Lu2Ta2CoN2O14 (I41md) was studied in ML-r2SCAN meta-GGA, where its mass per unit volume equals 6.31 g/cc.
IrPdSi6 (P4/mmm) was studied in ML-r2SCAN meta-GGA, where its light transmittance τv of a 10 nm layer equals 22.8 %.
Within ML-r2SCAN meta-GGA, VRh9In2 (P4/mmm) is found to have a T_MFA of 101 K.
MgO2 (C2/m) was studied in ML-r²SCAN+U, where its largest gap in the phonon spectrum equals 262 1/cm.